Surrogate-model predictions

{"compound": "monoclinic HfO2", "system": "nearest-neighbor pair of interstitial Hf and a Be_i interstitial", "method": "estimated HSE06", "binding energy in the neutral charge state [eV]": 1.23}
{"compound": "β-Ga2O3", "space_group": "C2/m", "system": "F atom occupying an O site beside substitutional B on the Ga sublattice", "method": "ML-HSE06", "binding energy (positive if they attract) (between neutral defects) [eV]": 0.49}
{"compound": "4H-SiC", "system": "Cl_i(+3)", "method": "ML-HSE06", "activation energy for migration [eV]": 2.15}
{"compound": "Si2N2O", "space_group": "Cmc21", "system": "Hf_Si-Si_N complex", "method": "ML-HSE06", "fixed-charge binding energy (q = +3) [eV]": 2.4}
{"compound": "zinc-blende GaAs", "system": "Cu on Ga's site next to interstitial C", "method": "surrogate HSE06", "energy released by the reaction Cu_Ga(-2) + C_i(0) → Cu_Ga–C_i(-2) [eV]": 0.47}
{"compound": "zinc-blende ZnTe", "system": "interstitial C, q = -2", "method": "ML-estimated r2SCAN", "rate-limiting migration barrier [eV]": 0.78}
{"compound": "α-Al2O3", "space_group": "R-3c", "system": "S at a site normally held by O adjacent to one Zr atom in place of a host Al atom", "method": "ML-HSE06", "remark": "shallow levels aren't counted", "energy of the 0/-1 transition above the valence band top [eV]": 7.09}
{"compound": "ceria (CeO2)", "system": "Si_Ce-Cl_i pair", "method": "surrogate HSE06", "remark": "shallow levels aren't counted", "0/-1 level below the conduction band minimum [eV]": 0.73}
{"compound": "rutile SnO2", "space_group": "P42/mnm", "system": "In-on-Sn substitution directly beside the Ge-on-Sn substitution", "method": "surrogate HSE06", "binding energy (positive if they attract) (Fermi level at the conduction band's bottom) [eV]": 0.07}
{"compound": "silicon", "system": "interstitial H next to interstitial Mn", "method": "ML-HSE06", "remark": "shallow levels aren't counted", "CBM-referenced depth of ε(+1/0) [eV]": 0.47}
{"compound": "CaF2", "space_group": "Fm-3m", "system": "Sc replacing a Ca atom paired with an extra, interstitial Cr atom", "method": "estimated HSE06", "charge-neutral pair binding energy [eV]": 0.88}
{"compound": "wurtzite GaN", "system": "Mo occupying one Ga site as a nearest neighbour of a single F atom replacing N", "method": "surrogate HSE06", "energy lowering upon pairing, F_N(+2) + Mo_Ga(+2) → F_N–Mo_Ga(+4) [eV]": -1.79}